Estimated by a model fitted to DFT

compound; space group; case; theory; result
3C-SiC; F-43m; extra Ni atom between lattice sites immediately neighbouring a vacancy on the Si sublattice; ML-predicted HSE06; binding energy (positive if they attract) (v_Si(-1) + Ni_i(0) → v_Si–Ni_i(-1)) 2.54 eV
theta-Al2O3; -; C_O-V_O complex; surrogate HSE06; energy lowering upon pairing, C_O(+4) + v_O(+2) → C_O–v_O(+6) -3.01 eV
monoclinic HfO2; P21/c; C on Hf's site next to In on Hf's site; surrogate HSE06; neutral binding energy 0.97 eV
quartz (SiO2); P3221; complex of F replacing an O atom and Li on the Si site; ML-predicted HSE06; association energy for F_O(+1) + Li_Si(+1) → F_O–Li_Si(+2) 1.37 eV
diamond-cubic Ge; Fd-3m; B on Ge's site next to Se on Ge's site; surrogate HSE06; pair binding energy at total charge +1 0.41 eV